Surrogate-model predictions

Task: estimate the ML-estimated DFT-HSE06 result for a P–vacancy defect pair (PSi–VSi) in 3C-SiC.
Answer: binding energy (positive if they attract) (P_Si(+1) + v_Si(0) → P_Si–v_Si(+1)) 0.04 eV

Q: What does surrogate DFT-HSE06 give for an As–Zr defect pair (AsHf–ZrHf) in monoclinic HfO2?
A: The binding energy (positive if they attract) (As_Hf(-1) + Zr_Hf(0) → As_Hf–Zr_Hf(-1)) is 0.04 eV.